Estimated by a model fitted to DFT

monoclinic ZrO2 (space group P21/c), C_O-S_O pair / estimated HSE06 (remark: shallow levels aren't counted) / (+1/0) level measured from the valence band maximum 2.99 eV
Hf0.5Zr0.5O2 in hafnia's polar orthorhombic form, with Hf and Zr in alternate (001) planes, Sr_Hf substitution next to a V_Hf vacancy / estimated HSE06 (remark: shallow levels aren't counted) / 0/-2 ionization level above the VBM 1.5 eV
alpha-quartz SiO2, first-neighbour pair formed by a single C atom replacing O and a single Si vacancy / estimated HSE06 (remark: shallow levels aren't counted) / (-1/-2) level measured from the valence band maximum 5.42 eV
monoclinic HfO2, nearest-neighbour pair of Se at a site normally held by O and Na substituting for Hf / estimated HSE06 (remark: shallow levels aren't counted) / location of ε(+1/-1) above the valence band edge 2.21 eV
zinc-blende GaAs (space group F-43m), first-neighbour pair formed by a single Mn atom replacing Ga and the P_Ga substitutional defect / ML-predicted HSE06 (remark: shallow levels aren't counted) / 0/-1 charge-state transition energy above the VBM 1.22 eV
wurtzite GaN (space group P63mc), nearest-neighbor pair of a copper interstitial and a chlorine atom at an interstitial site / ML-HSE06 (remark: shallow levels aren't counted) / +2/+1 level relative to the VBM 1.83 eV
β-Ga2O3 (space group C2/m), nearest-neighbour pair of S occupying one O site and the Ni_i defect / ML-estimated HSE06 (remark: shallow levels aren't counted) / +1/0 level relative to the VBM 3.24 eV
silicon, Ag_Si substitution next to interstitial Fe / ML-predicted HSE06 (remark: shallow levels aren't counted) / thermodynamic charge transition level (0/-1) from the valence band 0.71 eV
4H-SiC, N_Si-Co_i pair / surrogate HSE06 (remark: shallow levels aren't counted) / ε(+1/0) − E_V 1.64 eV
α-Al2O3, Sn on Al's site next to interstitial O / ML-predicted HSE06 (remark: shallow levels aren't counted) / ε(+1/-1) − E_V 3.59 eV
orthorhombic Si2N2O, Mg on Si's site next to Sr on Si's site / surrogate HSE06 (remark: shallow levels aren't counted) / ε(0/-1) above the valence band maximum 2.1 eV
C (space group Fd-3m), complex of an As_C substitution and an In atom occupying a C site / ML-predicted HSE06 (remark: shallow levels aren't counted) / position of the +1/0 level above the VBM 1.26 eV
bixbyite In2O3, Ga_O-Ni_i complex / ML-estimated HSE06 (remark: shallow levels aren't counted) / position of the +3/+1 level above the VBM 1.35 eV